Estimates, from a fitted model

For each compound: ML-estimated static relative permittivity; ML-estimated melting point [K]
Sr5Ta3.84Nb0.16O15: 35.1, 2000
Na2V4Zn3Ir4O20: 10.7, 1400
Eu2GeO4: 11.2, 1800
Ga2Ge3O9 (#176): 6.7, 1400
Na2PdF5.94Cl0.06: 5.5, 780
V4CdPbCl6O9: 10.2, 790
Fe0.16Cr1.84O3: 14.3, 2200
K9Sc4Sb3S15: 15.8, 1100
ScCo2GdO6: 18.3, 1900
CrAs2O6: 8.1, 1400
BeYSiO4(OH): 9.1, 1500
Sr3Nb3EuO12: 32.9, 1900
Fm-3m HI0.99Cl0.01: 5.5, 240
CoPAsO6: 8.8, 1200
NaLaP4O12: 7.0, 1200
ZnBa3Nb2MnO11: 30.7, 1800
Ca2As2NCl7: 8.2, 570
HoTaSnO6: 19.0, 2200
NaNbS3: 23.2, 1100
Ba5Ta2Nb2Sb4O21: 40.5, 1500
Sr5Ta3NbS15: 36.4, 1500
Pnma LuAlTe3: 12.2, 1300
SrLa2Sn3O10: 17.3, 2100
Dy2MnNiO6: 16.9, 1900
Ba2Tb0.4Y0.6NbCe0.018O6.04: 42.5, 2500
Cr1.92Fe0.08O3: 13.4, 2300
Cr2.0188Bi0.0412S3: 17.0, 1600